formula, space group, case, functional, remark, result
TiTl2Br6, P2_1/c, -, ML-r2SCAN+rVV10, -, valence-band hole effective mass 1.59 m_0
rhombohedral MgB9N(10-11) covered by 4H SiC(0001)B, -, -, ML-r2SCAN+rVV10 with HSE06 band edges, -, VBM of SiC relative to MgB9N -0.65 eV
ordered Zr0.2Hf0.8N, R-3m, "neutral N vacancy, N-rich limit", ML-r2SCAN, -, formation enthalpy 3.11 eV
YCr6Ge6, P6/mmm, -, ML-r2SCAN, -, rigidity modulus 101 GPa
ZrZnBa2S5, Cmc2_1, -, ML-HSE06, -, predicted band-gap energy 1.77 eV
amorphous In75Hf25 oxide, -, -, ML-r2SCAN, a learned potential made the glass, zero-frequency dielectric constant 17.3
Bi12Ga3SrBa2, Pmmn, -, ML-r2SCAN+rVV10, -, ωp 3.43 eV
a-Ta0.9Pr0.1O2.4–GaN interface, -, -, ML-r2SCAN with hybrid band edges, a learned potential made the glass; this method failed a lab check; 4f levels left out, electron tunneling barrier 1.36 eV
Ni4Zn3AlLiSb15(112) surface, C2/m, -, ML-r2SCAN+rVV10, -, work function φ 4.50 eV
melt-quenched amorphous 72.6SiO2·21.7La2O3·5.7Sc2O3, -, -, ML-r2SCAN, a learned potential made the glass, predicted bandgap with tail states 4.54 eV
Sc5LaGe4, P4/mmm, -, ML-r2SCAN, -, bulk modulus B 76 GPa
WTaHfO7, P2_1/m, -, ML-r2SCAN+rVV10, -, me* 1.44 m_0
C11H15N5O3S, P2_1, "migration of the S interstitial, ion charge: 2, path: the easiest", ML-HSE06 on a learned potential's paths, -, E_mig 0.66 eV
CaGaO2Br, C2/m, -, ML-HSE06, -, predicted band-gap energy 4.86 eV
bilayer CaHfBr6, -, -, ML-r2SCAN+rVV10, this method failed a lab check, interfacial work of separation 0.204 J/m²
Ag4Na3Rb2Br9(11-20) surface, R3m, -, ML-r2SCAN+rVV10, -, VBM depth below vacuum 5.49 eV